Neural-network predictions for materials that may not exist (not simulated directly):

- Ti8Al6Fe6Co5Si2Ir5 in P-4m2, No. 115, at 300 K: ML-r²SCAN+rVV10 κ_lat without phonon-isotope scattering 20.2 W/(m·K)
- BaCeCrN4 in P2_1/m, No. 11, (001) surface: ML-r²SCAN ionisation energy 2.64 eV
- Sc2Hf3Ge3 in P6_3/mcm, No. 193, (21-30) surface: ML-r²SCAN γ_surf 1.79 J m-2
- Sr2BeO3 in C2/c, at 300 K: ML-r²SCAN κ_lat without phonon-isotope scattering 2.36 W/(m·K)
- Zn8MoTe7O32 in C2, No. 5: ML-r²SCANh formation energy -1.31 eV atom⁻¹
- Rb2K3IrO6 in C2/m, No. 12, (110) surface, from the bulk band edges: ML-HSE ionisation energy 3.75 eV
- Cu(110)/single-layer α-In2Se3 (tetrahedral In down): ML-r²SCAN+rVV10 with HSE06 band edges (remark: this method failed a lab check) n-type Schottky barrier height 0.17 eV
- ScV2In in P4/mmm, (101) surface: ML-r²SCAN+rVV10 work function φ 3.77 eV